Estimated by a model fitted to DFT

- Imm2 Cu2GeTe3 (010) on top of P63mc ZnS (10-10) [4H polytype]: ML-r2SCAN+rVV10 (remark: this method failed a lab check: work of separation) separation work 0.44 J/m^2
- Pm-3m Ca3PN (100) on top of Pnma Ca2Ge (100): ML-r2SCAN+rVV10 separation work 1.42 J/m^2